Estimates from a network trained on simulations for real and hypothetical materials

Within ML-r2SCAN+rVV10, a-SiCaYON (31.1 at.% Si, 3.7 at.% Ca, 2.2 at.% Y, 50.4 at.% O and 12.6 at.% N) (remark: a learned potential made the glass) is found to have an energy of formation of -2.63 eV atom⁻¹.

Within ML-r2SCAN+rVV10, a-SiAlON (23.1 at.% Si, 15.4 at.% Al, 46.2 at.% O and 15.4 at.% N) (remark: a learned potential made the glass) is found to have an energy of formation of -2.50 eV atom⁻¹.

amorphous niobium hafnium silicon oxide (Hf/(Nb+Hf+Si) = 0.2, Si/(Nb+Hf+Si) = 0.07) was studied in ML-r2SCAN+rVV10 (remark: a learned potential made the glass), where its energy of formation equals -3.01 eV atom⁻¹.

amorphous yttrium aluminum silicon oxide (Al/(Y+Al+Si) = 0.34, Si/(Y+Al+Si) = 0.29) was studied in ML-r2SCAN+rVV10 (remark: a learned potential made the glass), where its energy of formation equals -3.40 eV atom⁻¹.

amorphous zirconium bismuth oxide (Bi/(Zr+Bi) = 0.46) was studied in ML-r2SCAN+rVV10 (remark: a learned potential made the glass), where its energy of formation equals -2.67 eV atom⁻¹.

amorphous hafnium calcium yttrium oxide (Ca/(Hf+Ca+Y) = 0.32, Y/(Hf+Ca+Y) = 0.06) was studied in ML-r2SCAN+rVV10 (remark: a learned potential made the glass), where its energy of formation equals -3.63 eV atom⁻¹.

Within ML-r2SCAN+rVV10, a-Se-Ga-Ba (26 at.% Ga and 18 at.% Ba, balance Se) (remark: a learned potential made the glass) is found to have an energy of formation of -1.02 eV atom⁻¹.

Within ML-r2SCAN meta-GGA, amorphous Zr69W25In6 (remark: a learned potential made the glass) is found to have an energy of formation of 0.16 eV atom⁻¹.

amorphous Te56Si18Zr18In8 oxide was studied in ML-r2SCAN+rVV10 (remark: a learned potential made the glass), where its energy of formation equals -1.93 eV atom⁻¹.

amorphous W59P16Cu15Y10 was studied in ML-r2SCAN meta-GGA (remark: a learned potential made the glass), where its energy of formation equals 0.09 eV atom⁻¹.

Co-Pt-Ca metallic glass (32 at.% Pt and 24 at.% Ca, balance Co) was studied in ML-r2SCAN meta-GGA (remark: a learned potential made the glass), where its energy of formation equals -0.25 eV atom⁻¹.

Within ML-r2SCAN+rVV10, amorphous Mo79Zr21 oxide (remark: a learned potential made the glass) is found to have an energy of formation of -2.52 eV atom⁻¹.

a-SiZrON (35.8 at.% Si, 2.7 at.% Zr, 30.8 at.% O and 30.8 at.% N) was studied in ML-r2SCAN+rVV10 (remark: a learned potential made the glass), where its energy of formation equals -1.95 eV atom⁻¹.

Within ML-r2SCAN+rVV10, amorphous Ga39Te54Se7 (remark: a learned potential made the glass) is found to have an energy of formation of -0.29 eV atom⁻¹.

Within ML-r2SCAN+rVV10, amorphous Sn54Ga31Al15 oxide (remark: a learned potential made the glass) is found to have an energy of formation of -2.01 eV atom⁻¹.

amorphous tantalum hafnium oxide (Ta₀.₉₇Hf₀.₀₃O₂.₄₈₅) was studied in ML-r2SCAN+rVV10 (remark: a learned potential made the glass), where its energy of formation equals -3.04 eV atom⁻¹.

Within ML-r2SCAN+rVV10, a-GaON (45.5 at.% Ga, 27.3 at.% O and 27.3 at.% N) (remark: a learned potential made the glass) is found to have an energy of formation of -1.23 eV atom⁻¹.

amorphous Al87Fe13 oxide was studied in ML-r2SCAN+rVV10 (remark: a learned potential made the glass), where its energy of formation equals -3.09 eV atom⁻¹.

amorphous gallium lithium indium oxide (Li/(Ga+Li+In) = 0.2, In/(Ga+Li+In) = 0.16) was studied in ML-r2SCAN+rVV10 (remark: a learned potential made the glass), where its energy of formation equals -2.00 eV atom⁻¹.

Within ML-r2SCAN+rVV10, amorphous Cu43Ba23Zr18Ti16 oxide (remark: a learned potential made the glass) is found to have an energy of formation of -2.66 eV atom⁻¹.

a-CaBON (33 at.% Ca, 21.1 at.% B, 8.3 at.% O and 37.6 at.% N) was studied in ML-r2SCAN+rVV10 (remark: a learned potential made the glass), where its energy of formation equals -1.78 eV atom⁻¹.

amorphous Hf41B32Si27 oxynitride with 45% N was studied in ML-r2SCAN+rVV10 (remark: a learned potential made the glass), where its energy of formation equals -2.26 eV atom⁻¹.

Within ML-r2SCAN+rVV10, amorphous boron silicon yttrium oxide (Si/(B+Si+Y) = 0.31, Y/(B+Si+Y) = 0.25) (remark: a learned potential made the glass) is found to have an energy of formation of -3.03 eV atom⁻¹.

a-AlHfON (24.7 at.% Al, 15.8 at.% Hf, 41.7 at.% O and 17.9 at.% N) was studied in ML-r2SCAN+rVV10 (remark: a learned potential made the glass), where its energy of formation equals -2.79 eV atom⁻¹.

amorphous Si62Y20Al18 oxide was studied in ML-r2SCAN+rVV10 (remark: a learned potential made the glass), where its energy of formation equals -3.18 eV atom⁻¹.

Within ML-r2SCAN+rVV10, amorphous Zr71Bi29 oxide (remark: a learned potential made the glass) is found to have an energy of formation of -3.05 eV atom⁻¹.

amorphous Hf89Si11 oxynitride with 50% N was studied in ML-r2SCAN+rVV10 (remark: a learned potential made the glass), where its energy of formation equals -2.61 eV atom⁻¹.

Within ML-r2SCAN+rVV10, a-Ag-Bi-Ge-Se (32 at.% Bi, 18 at.% Ge and 18 at.% Se, balance Ag) (remark: a learned potential made the glass) is found to have an energy of formation of 0.05 eV atom⁻¹.

Within ML-r2SCAN+rVV10, a-Se-W (11 at.% W, balance Se) (remark: a learned potential made the glass) is found to have an energy of formation of -0.10 eV atom⁻¹.

Within ML-r2SCAN+rVV10, amorphous tantalum hafnium barium oxide (Hf/(Ta+Hf+Ba) = 0.22, Ba/(Ta+Hf+Ba) = 0.04) (remark: a learned potential made the glass) is found to have an energy of formation of -3.19 eV atom⁻¹.

Within ML-r2SCAN+rVV10, a-C:H (11 at.% H, mass density 1.867 g cm⁻³) (remark: a learned potential made the glass) is found to have an energy of formation of 0.48 eV atom⁻¹.

amorphous boron yttrium phosphorus oxide (Y/(B+Y+P) = 0.2, P/(B+Y+P) = 0.05) was studied in ML-r2SCAN+rVV10 (remark: a learned potential made the glass), where its energy of formation equals -2.84 eV atom⁻¹.